formula & symmetry & system & functional & remark & result \\
\hline
K$_2$Co$_3$S$_4$ & Ibam, no. 72 & - & ML-r2SCAN and HSE06 & - & ε$_s$ 9 \\
LaCo$_3$As$_2$ & P6/mmm, no. 191 & - & ML-r2SCAN meta-GGA & - & estimated energy band gap 0.0 eV \\
Ba$_2$SiO$_4$ & I4/mmm, no. 139 & Ba vacancy migration, ion charge: 2, path: the easiest & ML-HSE06 on a learned potential's paths & - & migration barrier E$_m$ 1.8 eV \\
NdCuGe$_2$ & Cmcm, no. 63 & - & ML-r2SCAN meta-GGA & - & average linear thermal expansivity at room temperature 14 ×10⁻⁶ K⁻¹ \\
BaSr$_2$AlO$_4$F & I4/mcm, no. 140 & N incorporated on the O sublattice (N$_\text{O}$), in the growth limit that most favours this defect & ML-r2SCAN with HSE06 band edges & further charges may be stable & formation energy (E$_F$ = E$_g$/2) 1.2 eV \\
junction between CdTe$_{0.3125}$Se$_{0.6875}$ and In$_{0.25}$Al$_{0.3125}$Ga$_{0.4375}$As, (001) orientation, at the in-plane lattice constant of GaAs & - & - & ML-HSE06 with spin–orbit coupling & this method failed a lab check & valence band offset ΔE$_v$ (positive if lower in In$_{0.25}$Al$_{0.3125}$Ga$_{0.4375}$As) 0.0 eV \\
Li$_2$BaGeS$_4$ & P1, no. 1 & - & ML-r2SCAN meta-GGA & - & optical dielectric constant 4.4 \\
Y$_5$Se$_2$ & C2/c, no. 15 & - & ML-r2SCAN meta-GGA & - & bulk elastic modulus 55 GPa \\
alpha-Sr & - & dilute limit of Zr doping & ML-r2SCAN meta-GGA & - & enthalpy of solution from the pure element 1.4 eV \\
amorphous Si87Bi13 oxynitride with 50% N & - & - & ML-r2SCAN meta-GGA & a learned potential made the glass & static dielectric constant 8 \\
CsRbGa2Br8 & R-3 & Ga and Cs on each other's sites, charge: 0 & ML-r2SCAN+rVV10 & - & energy cost of swapping two nearby atoms 3.1 eV \\
Ba$_2$CePuHf$_3$O$_{12}$ & P2$_1$, no. 4 & - & ML-HSE06 hybrid DFT & - & estimated energy band gap 3.2 eV \\
amorphous 62.6SiO$_2$–36.4SrO–1La$_2$O$_3$ (mol%) & - & - & ML-HSE06 hybrid DFT & a learned potential made the glass & estimated bandgap energy with band tails included 5.4 eV \\
amorphous Ge$_9$Te$_{91}$ & - & - & ML-HSE06 hybrid DFT & a learned potential made the glass & estimated E$_g$ (without band tails) 1.2 eV \\
SnSbTe$_2$Pd$_2$ & P3, no. 143 & - & ML-r2SCAN meta-GGA & - & Drude plasma frequency 3.3 eV \\
TaCoC$_2$ & P4/nmm, no. 129 & - & ML-r2SCAN meta-GGA & - & ΔH$_f$ -0.1 eV per atom \\